# Output of a DFT surrogate for known or invented materials

## In0.4375Al0.25Ga0.3125P/MgSe0.6875Te0.3125 on InP(001)
ML-HSE06 + spin-orbit coupling results
remark: this method failed a lab check
valence band step from the second layer to the first layer: 0.6 eV

## junction between ZnSe and Ge0.90625Si0.09375 grown on ZnSe(001)
ML-HSE06 + spin-orbit coupling results
remark: this method failed a lab check
valence band step from the second layer to the first layer: -1.5 eV

## junction between Al0.625In0.375P and InP0.5625As0.4375 grown on GaAs(001)
ML-HSE06 + spin-orbit coupling results
remark: this method failed a lab check
valence band step from the second layer to the first layer: -0.8 eV

## In0.9375Al0.0625As/In0.625Al0.0625Ga0.3125As on GaAs(001)
ML-HSE06 + spin-orbit coupling results
remark: this method failed a lab check
valence band step from the second layer to the first layer: 0.1 eV

## junction between In0.0625Al0.6875Ga0.25As and In0.25Al0.5625Ga0.1875As0.3125Sb0.6875 grown on InP0.625Sb0.375(001)
ML-HSE06 + spin-orbit coupling results
remark: this method failed a lab check
valence band step from the second layer to the first layer: -0.3 eV

## junction between Ga0.75In0.25N and In0.125Al0.625Ga0.25N grown on AlN(0001)
ML-HSE06 + spin-orbit coupling results
remark: this method failed a lab check
valence band step from the second layer to the first layer: 0.6 eV

## junction between Ga0.25Al0.75As and Ga0.25In0.75P grown on GaAs(001)
ML-HSE06 + spin-orbit coupling results
remark: this method failed a lab check
valence band step from the second layer to the first layer: 0.0 eV

## junction between AlP0.6875As0.3125 and In0.125Al0.1875Ga0.6875As grown on GaAs0.5P0.5(001)
ML-HSE06 + spin-orbit coupling results
remark: this method failed a lab check
valence band step from the second layer to the first layer: -1.0 eV